Crystal, Theory, Remark, p-type SBH [eV]
film of Ti5Al2C3(0001) [R-3m] on AlGa3N4(010) [Cm] [wurtzite (11-20)], ML-r2SCAN+rVV10 with HSE06 band edges, this method failed a lab check, 2.73